{"compound": "Ga2AsP", "space_group": "P-4m2", "system": "Ga migration by the vacancy mechanism, charge: 3, path: the easiest", "method": "ML-HSE06 on a learned potential's paths", "diffusion energy barrier [eV]": 1.89}